crystal; space group; functional; bulk modulus [GPa]
Ti3RhIr2InAl2; Amm2; ML-DFT (r2SCAN); 179
Ga6BaSi2; C2/m; ML-DFT (r2SCAN); 56